Estimates for ideal, clean interfaces

Task: estimate the estimated r2SCAN+rVV10 result for α-Mg<sub>3</sub>Sb<sub>2</sub> (10-11)/orthorhombic TaVO<sub>5</sub> (100).
Answer: interface separation energy 0.7 J m⁻²

Task: estimate the estimated r2SCAN+rVV10 result for rhombohedral PtTe (0001)/hexagonal ScTe (10-10).
Answer: interface separation energy 0.4 J m⁻²